Estimated by a model fitted to DFT

alumina (Al2O3) [R-3c], He_i diffusion, corundum, doubly positive; ML-predicted HSE06 hybrid DFT; migration barrier: 3 eV
wurtzite gallium nitride [P6_3mc], Sr_Ga-Cd_Ga associate; ML-predicted HSE06 hybrid DFT (remark: shallow levels aren't counted); acceptor ionization energy (0/-): 0.62 eV
monoclinic HfO2 [P21/c], Lu on Hf's site next to Se on O's site; estimated HSE06 hybrid DFT (remark: shallow levels aren't counted); trap level Et − Ev (7+/5+): 0.49 eV
diamond cubic silicon [Fd-3m], interstitial vanadium atom next to an interstitial nickel atom; estimated HSE06 hybrid DFT; E_bind (> 0 is attractive) for neutral pair from neutral constituents: 0.42 eV
zinc-blende GaAs [F-43m], S on As's site next to Y on Ga's site; estimated HSE06 hybrid DFT; E_bind (> 0 is attractive) for Fermi level at the valence band maximum: 0.33 eV
beta-silicon nitride [P6_3/m], Te_N-Sr_Si associate; ML-predicted HSE06 hybrid DFT; E_bind (> 0 is attractive) for (Sr_Si-Te_N)^{2-} formed from Sr_Si^{2-} + Te_N^{0}: 1.3 eV
wurtzite AlN [P63mc], As on N's site next to Zr on Al's site; ML-predicted HSE06 hybrid DFT; E_bind (> 0 is attractive) for (As_N-Zr_Al)^{4+} formed from As_N^{3+} + Zr_Al^{+}: -0.91 eV
4H-silicon carbide, F_i-V_C associate; surrogate HSE06 hybrid DFT; E_bind (> 0 is attractive) for (V_C-F_i)^{0} formed from V_C^{+} + F_i^{-}: 2.56 eV
Ga2O3 [C2/m], C migration by the interstitial mechanism, β-phase, charge -2; ML-r2SCAN meta-GGA; migration barrier: 1.58 eV
α-quartz SiO2 [P3221], Al on Si's site next to interstitial O; ML-HSE06 hybrid DFT (remark: shallow levels aren't counted); trap level Et − Ev (2+/+): 0.24 eV
2H-MoS2 [P63/mmc], Mn on Mo's site next to N on S's site; ML-predicted HSE06 hybrid DFT (remark: shallow levels aren't counted); trap depth Ec − Et (0/-): 0.57 eV
h-boron nitride, Cr_i-O_N associate; ML-estimated HSE06 hybrid DFT (remark: shallow levels aren't counted); trap level Et − Ev (+/0): 3.71 eV
monoclinic zirconia [P2_1/c], I_O-Hf_Zr associate; ML-estimated HSE06 hybrid DFT; E_bind (> 0 is attractive) for (Hf_Zr-I_O)^{4+} formed from Hf_Zr^{0} + I_O^{3+} + h⁺: 0.11 eV
α-quartz germanium dioxide, Co_i-V_Ge associate; ML-HSE06 hybrid DFT; E_bind (> 0 is attractive) for (V_Ge-Co_i)^{3-} formed from V_Ge^{4-} + Co_i^{+}: 4.54 eV
HZO (HfZrO4) [Pc], Y_Zr-Be_Hf associate, chemically ordered alloy; ML-HSE06 hybrid DFT; E_bind (> 0 is attractive) for Fermi level at the conduction band minimum: -0.02 eV
zirconium silicate (ZrSiO4) [I4_1/amd], Li_i-Zn_Si associate; ML-HSE06 hybrid DFT; E_bind (> 0 is attractive) for (Zn_Si-Li_i)^{+} formed from Zn_Si^{0} + Li_i^{+}: 0.52 eV
wurtzite beryllium oxide, Zn_Be-Li_Be associate; ML-estimated HSE06 hybrid DFT (remark: shallow levels aren't counted); trap level Et − Ev (-/3-): 8.95 eV
bixbyite indium oxide, P_In-Ge_In associate; surrogate HSE06 hybrid DFT; E_bind (> 0 is attractive) for (Ge_In-P_In)^{+} formed from Ge_In^{+} + P_In^{0}: 0.36 eV
IGZO (InGaZnO4) [P2/m], O_i-Na_Ga associate, chemically ordered alloy; ML-predicted HSE06 hybrid DFT (remark: shallow levels aren't counted); trap depth Ec − Et (0/-): 2.06 eV
cubic Y2O3 [Ia-3], Ca on Y's site next to Mn on Y's site; surrogate HSE06 hybrid DFT (remark: shallow levels aren't counted); trap level Et − Ev (+/0): 0.86 eV
germanium-I, Mn_i-Mn_Ge associate; ML-estimated HSE06 hybrid DFT; E_bind (> 0 is attractive) for neutral pair from neutral constituents: 1.43 eV
wurtzite zinc oxide, N_i-Sc_Zn associate; ML-predicted HSE06 hybrid DFT; E_bind (> 0 is attractive) for Fermi level in the middle of the gap: 0.6 eV
zinc-blende indium phosphide, S_P-Ga_P associate; surrogate HSE06 hybrid DFT; E_bind (> 0 is attractive) for (Ga_P-S_P)^{-} formed from Ga_P^{2-} + S_P^{+}: 0.55 eV
sphalerite (zinc sulfide), Re_Zn-Cl_S associate; surrogate HSE06 hybrid DFT (remark: shallow levels aren't counted); trap level Et − Ev (3+/2+): 0.07 eV